ML-r2SCAN+rVV10 predicts that ZnUY2Sr3P8 (C2/c) (at 300 K) has a phonon thermal diffusivity of 2.05 mm²/s.
ML-r2SCAN+U predicts that TiScCuO4 (C2/m) (at 300 K) has a phonon thermal diffusivity of 1.32 mm²/s.
ML-DFT (r2SCAN) predicts that Na3RhMo2O6(AsO4)2 (P-1) (at 300 K) has a phonon thermal diffusivity of 0.69 mm²/s.
ML-DFT (r2SCAN) gives Ruddlesden-Popper Ti3Ca4O10 (at 300 K) a phonon thermal diffusivity of 0.86 mm²/s.